These calculated values have been blurred a little, so none is exact

Q: What does approximate HSE06 hybrid DFT give for a zirconium–vacancy defect pair (Zr_Hf–V_O) in m-HfO₂?
A: The (+/0) donor level above the valence band is 4.08 eV.